Estimated by a model fitted to DFT

ML-HSE06 gives one O atom in place of a host S atom next to Sn substituting for W in bulk 2H-WS2 (remark: shallow levels aren't counted) a 0/-1 transition level relative to the CBM (downward) of 1.27 eV.
surrogate HSE06 predicts that the Fe interstitial next to Li at an interstitial site in 4H-SiC has a binding energy (attraction positive) for Fe_i(+1) + Li_i(+1) → Fe_i–Li_i(+2) of -0.12 eV.
surrogate HSE06 gives interstitial Fe next to interstitial H in h-BN a pair binding energy for a Fermi level at the conduction band's bottom of 0.58 eV.
ML-predicted HSE06 gives Be on Sn's site next to Ta on Sn's site in rutile SnO2 a complex binding energy, Be_Sn(0) + Ta_Sn(+1) → Be_Sn–Ta_Sn(+1) of 0.49 eV.
ML-r2SCAN predicts that vacancy-mediated Sb diffusion in ZnTe [F-43m] (zinc-blende, on Zn's site, paired with a vacancy of Zn, charge -2) has a migration energy of 1.4 eV.
surrogate HSE06 gives a nearest-neighbor pair of an extra, interstitial O atom and a Cl atom at an interstitial site in sapphire (Al2O3) a binding energy of the complex formed via Cl_i(0) + O_i(0) → Cl_i–O_i(0) of 0.83 eV.
ML-predicted HSE06 predicts that N on O's site next to Y on Zn's site in wurtzite ZnO has a binding energy (positive if they attract) (N_O(+3) + Y_Zn(+1) → N_O–Y_Zn(+4)) of -1.36 eV.
estimated HSE06 gives a W_Hf substitution next to interstitial Li in polar orthorhombic HfO2 (remark: shallow levels aren't counted) a transition level above valence band (+1/0) of 4.56 eV.
ML-predicted HSE06 gives a complex of a single Cr interstitial and the Co_i defect at nearest-neighbour separation in hexagonal La2O3 [P-3m1] a binding energy (positive if they attract) (Co_i(0) + Cr_i(0) → Co_i–Cr_i(0)) of 0.52 eV.
surrogate HSE06 predicts that Lu on Zr's site next to interstitial Fe in ZrSiO4 [I41/amd] has a binding energy evaluated at mid-gap of 0.57 eV.
ML-predicted HSE06 predicts that the nearest-neighbour pair of interstitial Na and Zn substituting for Ce in ceria (CeO2) has a fixed-charge binding energy (q = -1) of 1.03 eV.
ML-estimated HSE06 gives the nearest-neighbour pair of a single B atom replacing Al and an extra Al atom between lattice sites in wurtzite AlN [P63mc] (remark: shallow levels aren't counted) a +2/+1 thermodynamic level (from VBM) of 3.23 eV.
ML-estimated HSE06 predicts that the nearest-neighbour pair of As on the Zn sublattice and an interstitial F atom in crystalline InGaZnO4, with Ga and Zn ordered in rows has a neutral-state association energy of 2.75 eV.
surrogate r²SCAN predicts that vanadium diffusing interstitially in fluorite-type calcium difluoride [No. 225] (neutral charge state) has a migration barrier of 1.49 eV.
ML-estimated HSE06 gives a vacancy of Hf next to a vacancy of Hf in HfZrO4 [Pc] (an ordered alloy) (remark: shallow levels aren't counted) a transition level above valence band (-3/-4) of 2.1 eV.
surrogate HSE06 predicts that a nearest-neighbor pair of a Mn atom at an interstitial site and Ca substituting for Ga in wurtzite GaN has a binding energy (positive if they attract) (Ca_Ga(-1) + Mn_i(0) → Ca_Ga–Mn_i(-1)) of 0.38 eV.